{"compound": "S-Sb-As-Se glass (24 at.% Sb, 20 at.% As and 16 at.% Se, balance S)", "method": "ML-r2SCAN+rVV10", "remark": "a learned potential made the glass", "tensile modulus [GPa]": 17.9}
{"compound": "tungsten hafnium gallium tin oxide glass (W₀.₇₉Hf₀.₁₁Ga₀.₀₆Sn₀.₀₄O₂.₇₆)", "method": "ML-r2SCAN+rVV10", "remark": "a learned potential made the glass", "tensile modulus [GPa]": 41.8}
{"compound": "germanium gallium aluminum oxide glass (Ge₀.₇₉Ga₀.₁₄Al₀.₀₇O₁.₈₉₅)", "method": "ML-r2SCAN+rVV10", "remark": "a learned potential made the glass", "tensile modulus [GPa]": 50.3}
{"compound": "hafnium barium oxide glass (Ba/(Hf+Ba) = 0.26)", "method": "ML-r2SCAN+rVV10", "remark": "a learned potential made the glass", "tensile modulus [GPa]": 97}
{"compound": "S-As-Ag glass (26 at.% As and 14 at.% Ag, balance S)", "method": "ML-r2SCAN+rVV10", "remark": "a learned potential made the glass", "tensile modulus [GPa]": 23.2}
{"compound": "aluminum tantalum hafnium oxide glass (Ta/(Al+Ta+Hf) = 0.29, Hf/(Al+Ta+Hf) = 0.18)", "method": "ML-r2SCAN+rVV10", "remark": "a learned potential made the glass", "tensile modulus [GPa]": 133}
{"compound": "Se-Ga-Te-Ge glass (30 at.% Ga, 23 at.% Te and 5 at.% Ge, balance Se)", "method": "ML-r2SCAN+rVV10", "remark": "a learned potential made the glass", "tensile modulus [GPa]": 28.3}
{"compound": "amorphous Si86Co14 oxide", "method": "ML-r2SCAN+rVV10", "remark": "a learned potential made the glass", "tensile modulus [GPa]": 66}